- Zn(0001) coating on spinel-type ZnAl<sub>2</sub>O<sub>4</sub>(001): ML-r2SCAN+rVV10 (remark: this method failed a lab check) ideal work of separation (W<sub>sep</sub>) 0.56 J m⁻²
- Ti(0001) coating on scheelite-type CaWO<sub>4</sub>(001): ML-r2SCAN+rVV10 (remark: this method failed a lab check) ideal work of separation (W<sub>sep</sub>) 2.75 J m⁻²
- La(111) coating on ζ-Fe2N-type Mo<sub>2</sub>C(101): ML-r2SCAN+rVV10 (remark: this method failed a lab check) ideal work of separation (W<sub>sep</sub>) 3.30 J m⁻²
- Au(111) coating on rock salt-type ZrC(110): ML-r2SCAN+rVV10 (remark: this method failed a lab check) ideal work of separation (W<sub>sep</sub>) 3.02 J m⁻²
- Pb(111) coating on CrB-type YSi(010): ML-r2SCAN+rVV10 (remark: this method failed a lab check) ideal work of separation (W<sub>sep</sub>) 1.34 J m⁻²
- Cu(001) coating on MnP-type IrSi(011): ML-r2SCAN+rVV10 (remark: this method failed a lab check) ideal work of separation (W<sub>sep</sub>) 3.15 J m⁻²
- Ag(001) coating on Ca-terminated orthorhombic perovskite-type CaZrO<sub>3</sub>(010): ML-r2SCAN+rVV10 (remark: this method failed a lab check) ideal work of separation (W<sub>sep</sub>) 0.80 J m⁻²
- NiAl(110) coating on β-NaFeO2-type LiGaO<sub>2</sub>(010): ML-r2SCAN+rVV10 (remark: this method failed a lab check) ideal work of separation (W<sub>sep</sub>) 1.43 J m⁻²
- NiAl(110) on Ta3N5(110) (pseudobrookite structure): ML-r2SCAN+rVV10 (remark: this method failed a lab check) ideal work of separation (W<sub>sep</sub>) 1.50 J m⁻²
- Sr(111) coating on ThH2-type Pt<sub>2</sub>Si(112): ML-r2SCAN+rVV10 (remark: this method failed a lab check) ideal work of separation (W<sub>sep</sub>) 2.62 J m⁻²
- Rh(111) on WC-ended W2C(110) (ζ-Fe2N structure): ML-r2SCAN+rVV10 (remark: this method failed a lab check) ideal work of separation (W<sub>sep</sub>) 4.89 J m⁻²
- Sb(0001) coating on TiAl-terminated antiperovskite-type Ti<sub>3</sub>AlN(001): ML-r2SCAN+rVV10 (remark: this method failed a lab check) ideal work of separation (W<sub>sep</sub>) 1.43 J m⁻²